Estimated by a model fitted to DFT

We ran ML-predicted r2SCAN+rVV10 on ZrAl$_3$(001) grown on Cr$_3$C$_2$(001) and found that its work of separation is 4.2 J/m². We ran ML-predicted r2SCAN+rVV10 on Pd(111) grown on ErAs(100) and found that its work of separation is 2.8 J/m². When SrPd$_5$(0001) grown on ScSe(100) is calculated with ML-predicted r2SCAN+rVV10, the work of separation is 2.7 J/m². When HgCdTe$_2$(001) [zincblende (100)] grown on Y$_2$Ge$_2$O$_7$(001) is calculated with ML-predicted r2SCAN+rVV10, the work of separation is 0.6 J/m². When P-3m1 Ge2As2Te5(0001) on P-3m1 Nd2O2S(0001) is calculated with ML-predicted r2SCAN+rVV10, the work of separation is 0.5 J/m². When ZrW$_2$(100) grown on CoPt(001) is calculated with ML-predicted r2SCAN+rVV10, the work of separation is 5.6 J/m². We ran ML-predicted r2SCAN+rVV10 on ScNbO$_4$(110) grown on cubic CuI(110) and found that its work of separation is 0.4 J/m². We ran ML-predicted r2SCAN+rVV10 on PaN(111) grown on MgMoN$_2$(0001) (remark: this method failed a lab check: work of separation) and found that its work of separation is 2.1 J/m². When I4/mmm Gd2BiO2(101) on Pnma Pt3Ge2(100) is calculated with ML-predicted r2SCAN+rVV10, the work of separation is 1.9 J/m². We ran ML-predicted r2SCAN+rVV10 on P63/mmc Zr(0001) on Pm-3m LaPd3(100) and found that its work of separation is 4.2 J/m². When the Cr(110)–TiC(110) interface is calculated with ML-predicted r2SCAN+rVV10 (remark: this method has passed no lab check, and failed one on pairs that react), the work of separation is 4.8 J/m². When Hf$_3$Ge$_2$(111) grown on BaMoO$_3$(100) is calculated with ML-predicted r2SCAN+rVV10, the work of separation is 2.9 J/m².